Rough figures, taken from calculations and perturbed at random.

We consider PtSTe/In2Se3-oct bilayer (remark: unreliable, as it has next to no gap; this method failed a lab check: barrier for holes), for which the approximate r2SCAN+rVV10 with HSE06 band edges valence-band offset (In2Se3-oct minus PtSTe) is about -1.3 eV.
The approximate r2SCAN+rVV10 with HSE06 band edges valence-band offset (PtSe2 minus ZrNCl) for ZrNCl on PtSe2 (remark: this method failed a lab check: barrier for holes) is 1.81 eV.
For ZrSe3 on PtTe2 (remark: unreliable, as it has next to no gap; this method failed a lab check: barrier for holes), approximate r2SCAN+rVV10 with HSE06 band edges gives the valence-band offset (PtTe2 minus ZrSe3) as 0.7 eV.
Approximate r2SCAN+rVV10 with HSE06 band edges valence-band offset (MoSe2 minus MoSTe) for MoSTe on MoSe2 (remark: this method failed a lab check: barrier for holes): about -1.34 eV.
